# Neural-network predictions

the GaAs/Al0.5In0.5As interface (substrate: GaAs(001)) was studied in ML-HSE06 + spin-orbit coupling (remark: this method failed a lab check), where its conduction-band offset (In0.5Al0.5As minus GaAs) equals 0.11 eV.